CsTh2CrTe7Pd2(10-1) slab (space group P2/m, No. 10) by an ML model of the study of adsorption in HSE06+D4 (starting from r2SCAN's structures) -> adsorption energy of hydrogen from HSE06 with the D4 dispersion correction 0.21 eV
InGaO3(100) slab (space group C2/c, No. 15) by an ML model of the study of adsorption in HSE06+D4 (starting from r2SCAN's structures) -> HSE06-D4 adsorption energy of OH 2.17 eV
Ra10Sb5I2Cl3(010) slab (space group P-1, No. 2) by ML-r²SCAN -> adsorption energy E_ads of S at the r2SCAN level -1.63 eV
TiVB2O6(01-12) slab (space group R-3, No. 148) by ML-RPBE -> RPBE adsorption energy of H 0.21 eV
MgSb2Si2(103) slab (space group I4/mmm, No. 139) by ML-r²SCAN -> adsorption energy E_ads of S at the r2SCAN level -1.14 eV
ordered Ga0.25Al0.75As(102) slab (space group I-42m, No. 121) by ML-RPBE -> RPBE adsorption energy of H 0.70 eV
Cs2In2As2O (space group C2/m), (001) surface by ML-r²SCAN -> adsorption energy E_ads of S at the r2SCAN level -0.40 eV
Ni3V(112) slab (space group I4/mmm, No. 139) by an ML model of the study of adsorption in HSE06+D4 (starting from r2SCAN's structures) -> adsorption energy of hydrogen from HSE06 with the D4 dispersion correction -0.98 eV